Surrogate-model predictions

| crystal | symmetry | case | theory | remark | result |
|---|---|---|---|---|---|
| monoclinic HfO2 | - | nearest-neighbor pair of interstitial N and Ca in place of one Hf atom | estimated HSE06 | shallow levels aren't counted | CBM-referenced depth of ε(-1/-3) 2.47 eV |
| 4H-SiC | - | Ag in place of one Si atom paired with P in place of one Si atom | ML-HSE06 | - | charge-conserving binding energy for Ag_Si(-3) + P_Si(+1) → Ag_Si–P_Si(-2) 1.35 eV |
| h-BN | P63/mmc | As on N's site next to interstitial Li | ML-predicted HSE06 | - | binding energy of the pair in charge state 0 1.61 eV |
| theta-Al2O3 | C2/m | interstitial Cu next to interstitial vanadium (V, which isn't a vacancy) | ML-predicted HSE06 | shallow levels aren't counted | (+/2+) charge transition level above the VBM 4.48 eV |
| wurtzite BeO | P63mc | N atom occupying an O site paired with an extra, interstitial Co atom | ML-estimated HSE06 | shallow levels aren't counted | transition level above valence band (-1/-2) 8.35 eV |
| wurtzite AlN | - | complex of a single Ta atom replacing Al and the Ag-on-Al substitution at nearest-neighbour separation | surrogate HSE06 | - | neutral-state association energy 6.76 eV |
| monoclinic ZrO2 | P21/c | Nb_Zr-Nb_Zr complex | ML-HSE06 | shallow levels aren't counted | position of the +2/+1 level above the VBM 3.6 eV |
| rutile GeO2 | - | complex of Li substituting for Ge and a missing Ge atom | surrogate HSE06 | - | binding energy for E_F pinned at mid-gap 0.89 eV |